Formula	Functional	Remark	Interfacial cleavage energy [J m-2]
Zn(0001)/LaGaO3(120) interface	ML-r²SCAN+rVV10	this method failed a lab check	0.76
Au(001)/RuO2(100) interface	ML-r²SCAN+rVV10	this method failed a lab check	1.11